Predictions of a model fitted to DFT for materials that may not exist (not first-principles results)

According to ML-r2SCAN+rVV10, NbRbN2 [Fd-3m, cubic] has a ΔE_f of -1.0 eV atom⁻¹.
At the ML-r²SCAN level, Al4Pd6La [P-3, trigonal] shows a ΔE_f of -0.9 eV atom⁻¹.